At the ML-r²SCAN+rVV10 level, a film of Pt (110) on MgMoO$_4$ (110) (remark: this method failed a lab check) shows a work of separation of 0.9 J/m².

At the ML-r²SCAN+rVV10 level, a film of Zr$_5$Ge$_3$ (10$\bar{1}$0) on Lu$_2$Ti$_2$O$_7$ (110) (remark: this method failed a lab check) shows a work of separation of 2.1 J/m².

At the ML-r²SCAN+rVV10 level, F-43m NbFeSb(110) on R3m NiS(02-21) (remark: this method failed a lab check) shows a work of separation of 2.5 J/m².

According to ML-r²SCAN+rVV10, P63/mcm Y5Si3(10-10) on Fm-3m BaSe(100) (remark: this method failed a lab check) has a work of separation of 1.0 J/m².

At the ML-r²SCAN+rVV10 level, P63/mmc MoS2(0001) on Pnma Bi2S3(100) (remark: this method failed a lab check) shows a work of separation of 0.3 J/m².

At the ML-r²SCAN+rVV10 level, Pmc21 InGaN2(100) [wurtzite (11-20)] on R-3 MgPSe3(0001) (remark: this method failed a lab check) shows a work of separation of 0.4 J/m².

At the ML-r²SCAN+rVV10 level, a film of BaS (100) on AlP (111)A (remark: this method failed a lab check) shows a work of separation of 0.9 J/m².

According to ML-r²SCAN+rVV10, C2/m CuAl(10-1) on P-3m1 HfS2(0001) (remark: this method failed a lab check) has a work of separation of 0.8 J/m².

According to ML-r²SCAN+rVV10, Pca21 ZrO2(100) on R-3c Ga2O3(0001), fit 2 (remark: this method failed a lab check) has a work of separation of 1.6 J/m².

According to ML-r²SCAN+rVV10, a film of Mg (0001) on K$_2$Se (110) (remark: this method failed a lab check) has a work of separation of 0.4 J/m².

At the ML-r²SCAN+rVV10 level, P6/mmm ZrB2(10-11) on Fm-3m CaSe(100) (remark: this method failed a lab check) shows a work of separation of 0.9 J/m².

According to ML-r²SCAN+rVV10, a film of TaS$_2$ (0001) on BaMg$_2$Bi$_2$ (0001) (remark: this method failed a lab check) has a work of separation of 0.8 J/m².